These calculated values have been blurred a little, so none is exact.

For an interstitial copper atom at the interface of In0.5Ga0.5As grown on (001)-oriented InP (incorporated dose: 1.43x10^14 at/cm2), we find the approximate r²SCAN segregation energy (from the interior of In0.5Ga0.5As) to be 0.03 eV.
For an interstitial fluorine atom at the interface of Al0.25Ga0.75N grown on (0001)-oriented GaN (incorporated dose: 2.85x10^14 at/cm2), the segregation energy (from the interior of Al0.25Ga0.75N) expected from approximate r²SCAN is -0.08 eV.
With exchange and correlation described by approximate r²SCAN, the segregation energy (from the interior of GaAs) for F as an interstitial at the interface of AlAs on GaAs(001) (1.56×10¹⁴ per cm²) is -0.85 eV.
Note on zinc incorporated on aluminum, gallium or indium sites at the interface between In0.5Al0.5P and the In0.5Ga0.5P(001) substrate (incorporated dose: 1.55x10^14 at/cm2): segregation energy (from the interior of In0.5Ga0.5P) with approximate r²SCAN is about -0.03 eV.
Using approximate r²SCAN, we find that the segregation energy (from the interior of Si) for interstitial copper at the interface of Si0.5Ge0.5 grown on (111)-oriented silicon (incorporated dose: 1.95x10^14 at/cm2) (remark: another sort of site lies lower; the alloy is an ordered stand-in) is about 0.02 eV.
With the approximate HSE06 functional, the segregation energy (from the interior of Si0.5Ge0.5) for P in place of Ge or Si at the interface of Si0.5Ge0.5 on Si(001) (1.69×10¹⁴ per cm²) (remark: the alloy is an ordered stand-in) works out to about -0.07 eV.
Going by approximate r²SCAN, the segregation energy (from the interior of Si0.5Ge0.5) for tin occupying Ge or Si lattice sites at the interface of Si0.5Ge0.5 on (111)-oriented silicon (incorporated dose: 1.95x10^14 at/cm2) (remark: the alloy is an ordered stand-in) should be about -0.03 eV.
For interstitial bromine at the interface of Si0.5Ge0.5 grown on (001)-oriented germanium (incorporated dose: 0.78x10^14 at/cm2) (remark: the alloy is an ordered stand-in), approximate r²SCAN gives the segregation energy (from the interior of Si0.5Ge0.5) as 0.06 eV.
Property: segregation energy (from the interior of Al0.5Ga0.5As); system: the Sn-on-Al or Sn-on-Ga substitutional defect at the interface of Al0.5Ga0.5As on (001) GaAs (incorporated dose: 1.56x10^14 at/cm2); approximate r²SCAN value: 0.01 eV.
Applied to F as an interstitial at the interface of Ge on Si(111) (1.95×10¹⁴ per cm²) (remark: another sort of site lies lower), approximate HSE06 gives the segregation energy (from the interior of Ge) as about 0.00 eV.
Method: approximate r²SCAN; property: segregation energy (from the interior of Al0.25Ga0.75As); structure: an interstitial copper atom at the interface of Al0.25Ga0.75As grown on (001)-oriented GaAs (incorporated dose: 0.78x10^14 at/cm2); value: about -0.01 eV.
Using approximate r²SCAN, we find that the segregation energy (from the interior of Si0.5Ge0.5) for interstitial lithium at the interface of Si0.5Ge0.5 grown on (111)-oriented silicon (incorporated dose: 1.95x10^14 at/cm2) (remark: the alloy is an ordered stand-in) is about 0.0 eV.
Result for the Sc-on-Al or Sc-on-Ga substitutional defect at the interface of AlAs on (001) GaAs (incorporated dose: 0.78x10^14 at/cm2), approximate r²SCAN level, segregation energy (from the interior of AlAs): about 0.02 eV.
The approximate r²SCAN result for the segregation energy (from the interior of AlN) of the B-on-Al or B-on-Ga substitutional defect at the interface of AlN on (0001) GaN (incorporated dose: 2.85x10^14 at/cm2) is -0.15 eV.
The approximate r²SCAN functional places the segregation energy (from the interior of In0.5Ga0.5As) for the Sc-on-Ga or Sc-on-In substitutional defect at the interface of In0.5Ga0.5As on (001) InP (incorporated dose: 1.43x10^14 at/cm2) at -0.2 eV.
Within the approximate HSE06 approximation, the segregation energy (from the interior of AlAs) for Se substituting for As at the AlAs/GaAs(001) heterointerface (incorporated dose: 1.56x10^14 at/cm2) takes the value about 0.1 eV.
Here the segregation energy (from the interior of Al0.25Ga0.75N) for As substituting for N at the Al0.25Ga0.75N/GaN(0001) heterointerface (incorporated dose: 2.85x10^14 at/cm2) is given by approximate HSE06 as -0.36 eV.
Checked the approximate r²SCAN segregation energy (from the interior of Ge) for Se in place of Ge or Si at the interface of Ge on Si(111) (1.95×10¹⁴ per cm²) and got about -0.1 eV.
